Approximate values: calculated results with some random noise added.

At the approximate DFT (r2SCAN) level, the energy at the substitutional site in the sixth Ge atomic layer relative to the main interface site for Mg_Ge or Mg_Si at the Si₀.₅Ge₀.₅/Ge(001) heterointerface (1.55×10¹⁴ cm⁻²) (remark: the alloy is an ordered stand-in) is -0.03 eV.
Within approximate DFT (r2SCAN), the relative energy E_rel on a lattice site in the 1st atomic plane of Ge (main interface site taken as zero) for substitutional P on the Ge site at the GaAs/Ge(110) interface (1.46×10¹⁴ cm⁻²) comes to -0.01 eV.
The predicted ΔE (main interface site → interfacial interstitial site) for interstitial hydrogen at the interface of GaAs grown on (001)-oriented germanium (1.55×10¹⁴ cm⁻²) (remark: another sort of site lies lower), using approximate hybrid DFT (HSE06), is 0.0 eV.
For reference, the approximate hybrid DFT (HSE06) substitutional impurity energy on the germanium site in the second atomic plane of Si₀.₅Ge₀.₅, referenced to the principal interface site for Se_Ge or Se_Si at the Si₀.₅Ge₀.₅/Ge(001) heterointerface (1.55×10¹⁴ cm⁻²) (remark: the alloy is an ordered stand-in) is 0.01 eV.
As for Bi in place of Si at the interface of GaP on Si(001) (1.69×10¹⁴ per cm²), the ΔE (substituting for Si in Si atomic layer 2, relative to the main interface site) with approximate DFT (r2SCAN) comes out at about 0.03 eV.
For the relative energy (Ga site in bulk-like GaN vs. main interface site) of Fe incorporated on Ga or In sites at the In₀.₂₅Ga₀.₇₅N/GaN(0001) heterojunction interface (2.85×10¹⁴ cm⁻²) (remark: a nearly equal site gives another shift), approximate DFT (r2SCAN) yields about 0.08 eV.
For a system consisting of Al in place of Ge or Si at the interface of Si0.5Ge0.5 on Si(111) (1.95×10¹⁴ per cm²) (remark: the alloy is an ordered stand-in), the approximate DFT (r2SCAN) relative energy E_rel at the silicon site in the 1st atomic plane of Si₀.₅Ge₀.₅ (main interface site taken as zero) is about 0.03 eV.
Going by approximate hybrid DFT (HSE06), the relative energy (Si site in bulk-like Si₀.₅Ge₀.₅ vs. main interface site) for Sn substituting for Ge or Si at the Si₀.₅Ge₀.₅/Si(110) heterointerface (1.19×10¹⁴ cm⁻²) (remark: the alloy is an ordered stand-in) should be about 0.0 eV.
Within the approximate hybrid DFT (HSE06) approximation, the relative energy (Si site in bulk-like Si₀.₂₅Ge₀.₇₅ vs. main interface site) for Al_Ge or Al_Si at the Ge/Si₀.₂₅Ge₀.₇₅(001) heterointerface (1.59×10¹⁴ cm⁻²) (remark: the alloy is an ordered stand-in) takes the value about 0.1 eV.
For Zn incorporated on Al or Ga sites at the Al₀.₂₅Ga₀.₇₅As/GaAs(001) heterojunction interface (1.56×10¹⁴ cm⁻²), the relative energy (Ga site in bulk-like GaAs vs. main interface site) at the approximate DFT (r2SCAN) level of theory is about 0.01 eV.
In the approximate DFT (r2SCAN) description of interstitial fluorine at the interface of Si₀.₅Ge₀.₅ grown on (110)-oriented silicon (1.19×10¹⁴ cm⁻²) (remark: the alloy is an ordered stand-in), the energy difference, interstitial in the Si interior minus principal interface site is 0.05 eV.
If approximate DFT (r2SCAN) is used for In in place of Al or Ga at the interface of AlN on GaN(0001) (2.85×10¹⁴ per cm²), the resulting solute energy measured from the principal interface site (substitutional for Ga, third GaN atomic plane) is about 0.1 eV.
The value we adopt for the approximate hybrid DFT (HSE06) ΔE (substituting for Ge in Ge atomic layer 2, relative to the main interface site) of substitutional Sn on the Ge site at the GaAs/Ge(110) interface (1.46×10¹⁴ cm⁻²) is 0.1 eV.
Approximate hybrid DFT (HSE06) puts the relative energy E_rel on a lattice site in the 1st atomic plane of Ge (main interface site taken as zero) for an interfacial Al_Ge or Al_Si defect in the Ge/Si(111) heterostructure (1.95×10¹⁴ cm⁻²) at about 0.1 eV.
For the relative energy (Al site in bulk-like Al₀.₂₅Ga₀.₇₅As vs. main interface site) for Cd incorporated on Al or Ga sites at the Al₀.₂₅Ga₀.₇₅As/GaAs(001) heterojunction interface (1.56×10¹⁴ cm⁻²), the approximate DFT (r2SCAN) value is 0.0 eV.
Method: approximate DFT (r2SCAN); property: relative energy E_rel at the silicon site in the 1st atomic plane of Si₀.₇₅Ge₀.₂₅ (main interface site taken as zero); structure: Tl substituting for Ge or Si at the Si₀.₇₅Ge₀.₂₅/Si(110) heterointerface (1.19×10¹⁴ cm⁻²) (remark: the alloy is an ordered stand-in); value: about -0.03 eV.
